Estimates, from a fitted model

ML-estimated volume modulus [gigapascals]:
C2/c ClF₅ = 8
CMo₂Tl = 170
Ni3B2Sb4O12 = 80
Ag0.65Bi0.45I1.9Br0.1 = 15
Nb2.91Pt1.09 = 240
Bi₂SeO = 66
CoCScTi = 150
Hg0.6Zn0.4Te = 44
CuBiTe₂ = 40
SiC₁.₀₁₇B₀.₀₁₄₈Ga₀.₀₀₀₁ = 210
Tb₂Fe₁₇N₃ = 150
Sr(NiSb₃)₄ = 80
Gd₉Nb₃V₄O₃₁ = 130
Ba₅Si₄ = 32
LiZnF3 = 79
Rb0.9Sb0.1 = 3.4